Estimates, from a fitted model

The reference value for the ML-estimated a lattice parameter of Li2SiGeO5 (P4/nmm, No. 129) is 2.767 Å.
Sample: LaBi0.13Sb0.87Te (P4/nmm). Known ML-estimated a-axis lattice constant: 4.317 Å.